Task: estimate the ML-r2SCAN result for KAgO in Pnma, orthorhombic.
Answer: mean lattice thermal conductivity with one isotope of each element at 300 K by the Boltzmann equation in r2SCAN 1.93 W/(m K)

Q: What does ML-r2SCAN give for HgRuS₂ in P3m1, trigonal (T/K = 300)?
A: The isotopically pure lattice thermal conductivity is 5.2 W/(m K).

Q: What does ML-r2SCAN+U give for Sr₃Mg₃Co₂CuF₁₈ in I4̄2d, tetragonal (T/K = 300)?
A: The isotopically pure lattice thermal conductivity is 1.58 W/(m K).

Q: What does ML-r2SCAN give for AgCuSe (silver copper selenide) in Cm, monoclinic?
A: The mean lattice thermal conductivity with one isotope of each element at 300 K by the Boltzmann equation in r2SCAN is 0.71 W/(m K).

Q: What does ML-r2SCAN give for SrGa₄O₇ in C2/c, monoclinic (T/K = 300)?
A: The isotopically pure lattice thermal conductivity is 5.3 W/(m K).

Q: What does ML-r2SCAN give for Li₂In₂GeS₆ in Cc, monoclinic (T/K = 300)?
A: The isotopically pure lattice thermal conductivity is 2.04 W/(m K).

Task: estimate the ML-r2SCAN+rVV10 result for Li₂ZrCl₆ (lithium hexachlorozirconate) in P4₂/mnm, tetragonal (T/K = 300).
Answer: isotopically pure lattice thermal conductivity 1.12 W/(m K)

Q: What does ML-r2SCAN give for Ba₃Sn₂O₇ in I4/mmm, tetragonal?
A: The mean lattice thermal conductivity with one isotope of each element at 300 K by the Boltzmann equation in r2SCAN is 5.4 W/(m K).

Q: What does ML-r2SCAN give for Zn₂CdSn₃H₁₈ in R3̄, rhombohedral (T/K = 300)?
A: The isotopically pure lattice thermal conductivity is 1.32 W/(m K).

Task: estimate the ML-r2SCAN result for Ge₂Mo₃O₁₁ in P4₂/m, tetragonal (T/K = 300).
Answer: isotopically pure lattice thermal conductivity 6.5 W/(m K)

Task: estimate the ML-r2SCAN+rVV10 result for Na₃In₂GaSe₆ in I4̄2d, tetragonal (T/K = 300).
Answer: isotopically pure lattice thermal conductivity 0.71 W/(m K)

Q: What does ML-r2SCAN+U give for Ba₃CoNp₂O₉ in P3̄m1, trigonal (T/K = 300)?
A: The isotopically pure lattice thermal conductivity is 3.23 W/(m K).

Task: estimate the ML-r2SCAN result for CuAlSeS in Cc, monoclinic (temperature: 300).
Answer: mean lattice thermal conductivity with one isotope of each element at 300 K by the Boltzmann equation in r2SCAN 5.9 W/(m K)

Q: What does ML-r2SCAN+rVV10 give for SnAsTe in P-1?
A: The mean lattice thermal conductivity with one isotope of each element at 300 K by the Boltzmann equation in r2SCAN is 2.13 W/(m K).

Q: What does ML-r2SCAN+rVV10 give for Mg₃Bi₂ (trimagnesium dibismuthide) in P1, triclinic (temperature: 300)?
A: The mean lattice thermal conductivity with one isotope of each element at 300 K by the Boltzmann equation in r2SCAN is 1.05 W/(m K).

Q: What does ML-r2SCAN give for Ac3Np2PaO12 in P-43m (at 300 K)?
A: The isotopically pure lattice thermal conductivity is 4.1 W/(m K).

Q: What does ML-r2SCAN+rVV10 give for CaLa₂Se₄ in Imma, orthorhombic (T/K = 300)?
A: The isotopically pure lattice thermal conductivity is 2.84 W/(m K).

Q: What does ML-r2SCAN give for Ca2RhZrO8 in P1 (at 300 K)?
A: The isotopically pure lattice thermal conductivity is 3.8 W/(m K).

Task: estimate the ML-r2SCAN result for Cu₂VInSeS₃ in Cm, monoclinic.
Answer: mean lattice thermal conductivity with one isotope of each element at 300 K by the Boltzmann equation in r2SCAN 3.8 W/(m K)

Q: What does ML-r2SCAN give for PtGeO4 in Pnma (temperature: 300)?
A: The mean lattice thermal conductivity with one isotope of each element at 300 K by the Boltzmann equation in r2SCAN is 39 W/(m K).

Q: What does ML-r2SCAN give for BaSc₂F₈ in C2/m, monoclinic?
A: The mean lattice thermal conductivity with one isotope of each element at 300 K by the Boltzmann equation in r2SCAN is 3.06 W/(m K).

Task: estimate the ML-r2SCAN+rVV10 result for Cs2Ag2HgZnAs2 in C2/m.
Answer: mean lattice thermal conductivity with one isotope of each element at 300 K by the Boltzmann equation in r2SCAN 0.54 W/(m K)

Task: estimate the ML-r2SCAN result for ScNbO₄ (scandium orthoniobate) in C2/m, monoclinic (T/K = 300).
Answer: isotopically pure lattice thermal conductivity 9.1 W/(m K)

Q: What does ML-r2SCAN give for Mg₃SiGe₂Sb₆ in P1̄, triclinic (temperature: 300)?
A: The mean lattice thermal conductivity with one isotope of each element at 300 K by the Boltzmann equation in r2SCAN is 3.5 W/(m K).

Task: estimate the ML-r2SCAN result for ZnAl₂SiN₄ in Pc, monoclinic (T/K = 300).
Answer: isotopically pure lattice thermal conductivity 69 W/(m K)

Q: What does ML-r2SCAN give for Mo32OS63 in P3m1 (at 300 K)?
A: The isotopically pure lattice thermal conductivity is 34 W/(m K).

Task: estimate the ML-r2SCAN+rVV10 result for CuGeIrS₄ in Imma, orthorhombic (T/K = 300).
Answer: isotopically pure lattice thermal conductivity 13.2 W/(m K)

Task: estimate the ML-r2SCAN+rVV10 result for Ra₃SSe₂ in P3̄m1, trigonal (T/K = 300).
Answer: isotopically pure lattice thermal conductivity 3.9 W/(m K)

Q: What does ML-r2SCAN give for EuBiMg2O6 in R3 (at 300 K)?
A: The isotopically pure lattice thermal conductivity is 6.4 W/(m K).

Q: What does ML-r2SCAN give for Na₂BaGe₂O₆ in P2₁, monoclinic?
A: The mean lattice thermal conductivity with one isotope of each element at 300 K by the Boltzmann equation in r2SCAN is 1.22 W/(m K).

Task: estimate the ML-r2SCAN+rVV10 result for RhZr₂₄O₄₇ in P1, triclinic (T/K = 300).
Answer: isotopically pure lattice thermal conductivity 5.3 W/(m K)